1. GaN with an a-Ti0.8Nb0.2O2.1 overlayer: ML-r²SCAN with hybrid band edges (remark: a learned potential made the glass; this method failed a lab check) electron barrier from the semiconductor into the insulator 0.7 eV